compound, functional, mass per unit volume [g cm⁻³]
amorphous Ge20Si7Se73, an ML model of a learned potential, 3.70
Mg0.47Ge0.31Ta0.22Ox glass, an ML model of a learned potential, 4.69
Si0.48Ta0.36La0.16Ox glass, an ML model of a learned potential, 4.79
"Ga–Ge–Te glass (5 at.% Ga, 18 at.% Ge and 77 at.% Te)", an ML model of a learned potential, 5.37
Ta0.53Si0.47Ox glass, an ML model of a learned potential, 4.64
"Ge–Si–As–S glass (19 at.% Ge, 17 at.% Si, 7 at.% As and 57 at.% S)", an ML model of a learned potential, 2.43
Al0.61Ta0.25Si0.14Ox glass, an ML model of a learned potential, 4.26
LaSiOx glass (La:Si = 77:23), an ML model of a learned potential, 5.51
amorphous Sb oxynitride with 12% N, an ML model of a learned potential, 4.93
Se–S glass (17 at.% Se and 83 at.% S), an ML model of a learned potential, 2.36
"Ge–As–Se glass (21 at.% Ge, 15 at.% As and 64 at.% Se)", an ML model of a learned potential, 4.01
amorphous Se91Ta9 oxynitride with 20% N, an ML model of a learned potential, 4.17
amorphous Ag32S68, an ML model of a learned potential, 3.89
"Ge–Sb–S glass (6 at.% Ge, 13 at.% Sb and 81 at.% S)", an ML model of a learned potential, 2.76
silicon lanthanum oxynitride glass (Si0.85La0.15O1.003N0.615), an ML model of a learned potential, 3.32
amorphous Ta55Ge45 oxynitride with 36% N, an ML model of a learned potential, 6.02
amorphous As33Ge10Si7Te50, an ML model of a learned potential, 5.00
amorphous As76La24 oxynitride with 28% N, an ML model of a learned potential, 4.75
Si0.58Sc0.18Y0.15Mg0.09Ox glass, an ML model of a learned potential, 3.03
SiTaOx glass (Si:Ta = 85:15), an ML model of a learned potential, 2.93
amorphous Mg57Si25La9Al9 oxide, an ML model of a learned potential, 3.29
gallium titanium oxynitride glass (Ga0.75Ti0.25O1.142N0.322), an ML model of a learned potential, 4.45
amorphous Si57Sr23Sc15Ti5 oxide, an ML model of a learned potential, 3.06
Si0.51Y0.33La0.16Ox glass, an ML model of a learned potential, 4.04